README: all listed values are machine-learned estimates of what the stated method would give and should not be cited as calculations or measurements. Some random noise has been added.

The pair binding energy (neutral charge states, negative if unbound) that ML-predicted HSE06 assigns to the centre in ZnS resulting from the capture of the S interstitial by the Zn monovacancy is 3.2 eV.
When the Mn_i defect and the Ru_C substitutional defect side by side in C is treated with ML-predicted HSE06, the neutral-pair binding energy (positive when the pair is more stable than its separate neutral parts) is about 4.26 eV.
ML-predicted HSE06 binding energy (separated minus paired, all defects neutral) for Nb at a site normally held by Ca immediately neighbouring the Re-on-Ca substitution in CaF2: -0.10 eV.
The short answer is that the ML-predicted HSE06 pairwise binding energy for a single Cl atom replacing O and an extra Cu atom between lattice sites side by side in monoclinic ZrO2 (remark: all defects neutral) is about -0.2 eV.
We consider the Au interstitial directly beside one Se atom in place of a host O atom in polar orthorhombic HfO2, for which the ML-predicted HSE06 defect binding energy (pair and separate parts all uncharged, positive means bound) is 0.78 eV.
The entry for Ge on the In sublattice and Si occupying one P site in adjacent positions in the InP (F-43m) lattice records the ML-predicted HSE06 binding energy (cost of moving the two defects far apart, all species neutral) as 2.00 eV.
Applied to zinc-blende GaAs containing the O interstitial and the Sr-on-Ga substitution as nearest neighbours, ML-predicted HSE06 gives the binding energy (energy released when two neutral defects form a neutral pair) as 1.5 eV.
System: an interstitial O atom next to one Sb atom in place of a host W atom in WSe2 (P63/mmc); functional: ML-predicted HSE06; pair dissociation energy (energy needed to split the neutral pair into isolated neutral defects): 0.1 eV.
The entry for a pair of adjacent defects in SnO (P4/nmm) comprising Li occupying one Sn site and the Li interstitial (remark: all defects neutral) records the ML-predicted HSE06 defect-pair binding energy as about 1.4 eV.
The ML-predicted HSE06 prediction for the neutral binding energy (referenced to the two isolated neutral defects, positive if pairing is favoured) of the first-neighbour pair formed by N occupying one C site and the Zn interstitial in 4H-SiC is 1.11 eV.
The ML-predicted HSE06 data give the defect binding energy (pair and separate parts all uncharged, positive means bound) for the centre in WS2 (P63/mmc) resulting from the capture of the Zn_i defect by the V_S defect as 2.0 eV.
